Machine-learning estimates, not calculations

Compound & Method & Remark & Work of separation W_sep [J m⁻²] \\
\hline
Er(10-10) on top of PdSi(101) & ML-predicted r2SCAN+rVV10 & - & 3.39 \\
CoAl(110) on MoO2(010) (tugarinovite structure) & ML-predicted r2SCAN+rVV10 & this method has passed no lab check, and failed one on pairs that react & 1.84 \\
HfH2(112) on top of Pd5B2(100) & ML-predicted r2SCAN+rVV10 & - & 3.64 \\
Ba3MgNb2O9(01-11) on top of tetragonal GeO2(100) & ML-predicted r2SCAN+rVV10 & - & 0.89 \\
P6/mmm HfB2(10-11) on P63/mmc Hf(0001) & ML-predicted r2SCAN+rVV10 & - & 4.51 \\
V3B4(110) on top of Pd3Sn(100) & ML-predicted r2SCAN+rVV10 & - & 3.78 \\
Au(111)/IrSi(011) (MnP structure) & ML-predicted r2SCAN+rVV10 & this method has passed no lab check, and failed one on pairs that react & 2.36 \\
Nb3Si(100) on top of HfSiS(001) & ML-predicted r2SCAN+rVV10 & - & 2 \\
AuZn(111) on top of GaP(111)B & ML-predicted r2SCAN+rVV10 & this method failed a lab check: work of separation & 1.99 \\
MgB4(101) on top of CaZn2As2(10-11) & ML-predicted r2SCAN+rVV10 & - & 1.37 \\
NbP(101) on top of ZrH2(101) & ML-predicted r2SCAN+rVV10 & - & 2.61 \\
Im-3m V(111) on Fm-3m ZrO2(110) & ML-predicted r2SCAN+rVV10 & this method failed a lab check: work of separation & 3.01 \\
NbB(111) on top of Au(111) & ML-predicted r2SCAN+rVV10 & - & 3.04 \\
YH2(111) on top of LaMg2(110) & ML-predicted r2SCAN+rVV10 & - & 1.24 \\
MoSe2(0001) on top of ZrOS(110) & ML-predicted r2SCAN+rVV10 & - & 0.29 \\
Pm-3m Cu3Au(111) on C2/m ZnV2O6(10-1) & ML-predicted r2SCAN+rVV10 & this method failed a lab check: work of separation & 0.87 \\